formula	symmetry	functional	absorption cross section per unit volume of a small sphere in water from 400 to 700 nm [μm²/μm³]
Zr<sub>6</sub>Al<sub>3</sub>Ga<sub>3</sub>Ni<sub>2</sub>Au<sub>4</sub>	No. 11	ML-r2SCAN	13.0